Surrogate-model predictions

When Ga on Al's site next to interstitial N in alpha-Al2O3 (space group R-3c) is calculated with surrogate DFT-HSE06 (remark: shallow levels aren't counted), the ε(+2/+1) − Ev is 1.55 eV.

When a pair made of arsenic on the aluminum site and manganese on the aluminum site in wurtzite aluminum nitride is calculated with estimated DFT-HSE06 (remark: shallow levels aren't counted), the ε(+3/+2) − Ev is 0.3 eV.

When a pair made of aluminum on the silicon site and molybdenum on the silicon site in 4H-silicon carbide is calculated with surrogate DFT-HSE06 (remark: shallow levels aren't counted), the ε(0/−1) − Ev is 2.03 eV.

We ran ML-DFT-HSE06 on La on Hf's site next to Re on Hf's site in HfO2 (space group Pca21) (remark: shallow levels aren't counted) and found that its ε(−1/−2) − Ev is 4.73 eV.

We ran surrogate DFT-HSE06 on a pair made of rhenium on the tin site and silicon on the tin site in rutile tin dioxide (remark: shallow levels aren't counted) and found that its ε(+3/+2) − Ev is 1.83 eV.

When a pair made of aluminum on the gallium site and phosphorus on the gallium site in wurtzite gallium nitride is calculated with ML-estimated DFT-HSE06 (remark: shallow levels aren't counted), the ε(+2/0) − Ev is 2.95 eV.

When a pair made of beryllium on the gallium site and interstitial carbon in beta-gallium(III) oxide (space group C2/m) is calculated with estimated DFT-HSE06 (remark: shallow levels aren't counted), the ε(0/−1) − Ev is 4.03 eV.

We ran ML-DFT-HSE06 on a pair made of tin on the zinc site and titanium on the zinc site in zincite (zinc oxide) (remark: shallow levels aren't counted) and found that its ε(+2/+1) − Ev is 2.42 eV.